H9C8Se2SN7 (P1, triclinic)
functional: ML-r²SCAN+rVV10
estimated V(dE_g/dV): 1.19 eV

Li2SnF6 (I-4m2)
functional: ML-DFT (r2SCAN)
estimated V(dE_g/dV): -1.83 eV

K3Y3SnS8 (I-4m2)
functional: ML-r²SCAN+rVV10
estimated V(dE_g/dV): 0.78 eV

InAl2YS6 (C2/c)
functional: ML-DFT (r2SCAN)
estimated V(dE_g/dV): -2.78 eV

In2Li2SiSe6 (Cc, monoclinic)
functional: ML-r²SCAN+rVV10
estimated V(dE_g/dV): 0.38 eV

Mn3SiO8 (R-3m, rhombohedral)
functional: ML-r²SCAN+U+rVV10
estimated V(dE_g/dV): -1.25 eV

C6H16CaP2O11 (C2/c, monoclinic)
functional: ML-r²SCAN+rVV10
estimated V(dE_g/dV): -1.38 eV

Sc10Mo3O24 (scandium molybdenum oxide) (C2, monoclinic)
functional: ML-DFT (r2SCAN)
estimated V(dE_g/dV): 0.33 eV